Calculated results with some random noise added

Task: estimate the approximate HSE06 result for the Al vacancy next to a single B atom replacing Al in wurtzite AlN (remark: B_Al–v_Al(+3) can rearrange into a lower defect; the host may rearrange around B_Al–v_Al(+3); B_Al–v_Al can rearrange into a lower defect; v_Al can rearrange into a lower defect).
Answer: binding energy evaluated at the valence band's top 0.75 eV

Task: estimate the approximate HSE06 result for S on O's site next to Sn on Hf's site in monoclinic HfO2 (remark: a level of S_O–Sn_Hf may be missing).
Answer: charge-conserving binding energy for S_O(+4) + Sn_Hf(0) → S_O–Sn_Hf(+4) 0.88 eV